Estimates for ideal, clean interfaces

ML-r²SCAN+rVV10 run on P-3m1 ZrTe2(0001) on Fddd TiSi2(001) finished: work per unit area to separate the interface into two free surfaces = 0.78 J m⁻²
ML-r²SCAN+rVV10 run on Fm-3m La(100) on Cmcm YSi(001) finished: work per unit area to separate the interface into two free surfaces = 1.91 J m⁻²
ML-r²SCAN+rVV10 run on rock salt-structured VN(110)–Ce(001) interface (remark: this method has passed no lab check, and failed one on pairs that react) finished: reversible work per unit area to separate the interface into two free surfaces = 3.68 J m⁻²
ML-r²SCAN+rVV10 run on P4/nmm HfSiS(001) on Pmmn Ag3Sn(001) finished: work per unit area to separate the interface into two free surfaces = 0.56 J m⁻²
ML-r²SCAN+rVV10 run on Ta₂AlC(0001) grown on CoSi(111) finished: work per unit area to separate the interface into two free surfaces = 5.37 J m⁻²
ML-r²SCAN+rVV10 run on I4/mmm SrO2(001) on C2/m Al2O3(100) finished: work per unit area to separate the interface into two free surfaces = 0.48 J m⁻²
ML-r²SCAN+rVV10 run on Cu3Au(111) on CaF2(110) (fluorite structure) (remark: this method failed a lab check: a work of adhesion's change between two substrates) finished: reversible work per unit area to separate the interface into two free surfaces = 0.55 J m⁻²
ML-r²SCAN+rVV10 run on ZrSi(010) grown on Ba₂OTe(001) (remark: this method failed a lab check: work of separation) finished: work per unit area to separate the interface into two free surfaces = 0.47 J m⁻²
ML-r²SCAN+rVV10 run on SnO₂(100) grown on CsAgO(110) finished: work per unit area to separate the interface into two free surfaces = 0.54 J m⁻²
ML-r²SCAN+rVV10 run on LaTe(100) grown on MgCN₂(011̄2) (remark: this method failed a lab check: work of separation) finished: work per unit area to separate the interface into two free surfaces = 0.7 J m⁻²
ML-r²SCAN+rVV10 run on TaP(101) grown on K₂S₃(110) (remark: this method failed a lab check: work of separation) finished: work per unit area to separate the interface into two free surfaces = 0.9 J m⁻²
ML-r²SCAN+rVV10 run on Fm-3m NdS(100) on Pnnm CrB4(101) finished: work per unit area to separate the interface into two free surfaces = 1.99 J m⁻²
ML-r²SCAN+rVV10 run on MnIr(110) grown on Zr₃O(101̄1) finished: work per unit area to separate the interface into two free surfaces = 3.87 J m⁻²
ML-r²SCAN+rVV10 run on Tm₂O₂S(0001) grown on Sr₃V₂O₈(0001) finished: work per unit area to separate the interface into two free surfaces = 0.85 J m⁻²
ML-r²SCAN+rVV10 run on β-W(100) grown on ScGe(001) finished: work per unit area to separate the interface into two free surfaces = 3.88 J m⁻²
ML-r²SCAN+rVV10 run on Ag(111) grown on YF₃(010) (remark: this method failed a lab check: work of separation) finished: work per unit area to separate the interface into two free surfaces = 0.38 J m⁻²
ML-r²SCAN+rVV10 run on Pm-3m NbO(110) on P4/nmm BaZrN2(001) (remark: this method failed a lab check: work of separation) finished: work per unit area to separate the interface into two free surfaces = 1.53 J m⁻²
ML-r²SCAN+rVV10 run on Pnma NiSi(001) on Fm-3m LaH2(111) finished: work per unit area to separate the interface into two free surfaces = 2.14 J m⁻²
ML-r²SCAN+rVV10 run on Co₂Si(100) grown on Ni₃Sn₄(100) finished: work per unit area to separate the interface into two free surfaces = 3.75 J m⁻²
ML-r²SCAN+rVV10 run on Pa(110) grown on NiF₂(101) (remark: this method failed a lab check: work of separation) finished: work per unit area to separate the interface into two free surfaces = 1.71 J m⁻²
ML-r²SCAN+rVV10 run on Pbam Pb3O4(100) on Fm-3m SrTe(100) finished: work per unit area to separate the interface into two free surfaces = 0.7 J m⁻²
ML-r²SCAN+rVV10 run on HfC(100) grown on NiSi₂(111) finished: work per unit area to separate the interface into two free surfaces = 2.45 J m⁻²
ML-r²SCAN+rVV10 run on P4/mbm Mo3B2(100) on Pmc21 ScAlN2(100) [wurtzite (11-20)] (remark: this method failed a lab check: work of separation) finished: work per unit area to separate the interface into two free surfaces = 2.85 J m⁻²
ML-r²SCAN+rVV10 run on Ti₂O(0001) grown on ZnCl₂(110) (remark: this method failed a lab check: work of separation) finished: work per unit area to separate the interface into two free surfaces = 1.78 J m⁻²
ML-r²SCAN+rVV10 run on Zr₂Ni(101) grown on Y₅Ge₃(101̄0) finished: work per unit area to separate the interface into two free surfaces = 3.06 J m⁻²
ML-r²SCAN+rVV10 run on CdUO₄(010) grown on CaMg₂N₂(101̄1) finished: work per unit area to separate the interface into two free surfaces = 1.05 J m⁻²
ML-r²SCAN+rVV10 run on CuAu(110) grown on RbF(100) (remark: this method failed a lab check: work of separation) finished: work per unit area to separate the interface into two free surfaces = 0.37 J m⁻²
ML-r²SCAN+rVV10 run on I-4 ZnIn2Te4(100) on P4/nmm BaHCl(001) finished: work per unit area to separate the interface into two free surfaces = 0.21 J m⁻²
ML-r²SCAN+rVV10 run on Fm-3m CoSi2(110) on I41/amd In2S3(001) (remark: this method failed a lab check: work of separation) finished: work per unit area to separate the interface into two free surfaces = 1 J m⁻²
ML-r²SCAN+rVV10 run on TiSi₂(001) (C49 type)–In(101) interface (remark: this method has passed no lab check, and failed one on pairs that react) finished: reversible work per unit area to separate the interface into two free surfaces = 1.45 J m⁻²
ML-r²SCAN+rVV10 run on Mo₅Si₃(100) grown on CaAg(010) finished: work per unit area to separate the interface into two free surfaces = 2.02 J m⁻²
ML-r²SCAN+rVV10 run on Rh₂P(110) grown on MoO₃(100) (remark: this method failed a lab check: work of separation) finished: work per unit area to separate the interface into two free surfaces = 0.98 J m⁻²